tetragonal CuMg24O32Zn7 in No. 123 was studied in ML-r2SCAN+U, where its shear modulus equals 116 GPa. Ti2Ni4CoAl in P4/mmm was studied in ML-r2SCAN, where its shear modulus equals 66 GPa. MgIn10Se8S8 in R-3m was studied in ML-r2SCAN, where its shear modulus equals 22.8 GPa. tetragonal CHfTeZr in No. 123 was studied in ML-PBEsol, where its shear modulus equals 89 GPa. Cu9B2CSe9S3 in R-3 was studied in ML-r2SCAN, where its shear modulus equals 23.0 GPa. tetragonal CuMg2Ni in No. 123 was studied in ML-r2SCAN, where its shear modulus equals 39.3 GPa. cubic B2Co2O7 in No. 227 was studied in ML-r2SCAN+U, where its shear modulus equals 152 GPa. Within ML-r2SCAN+U, monoclinic LiO4Sr2 in No. 14 is found to have a shear modulus of 34.6 GPa.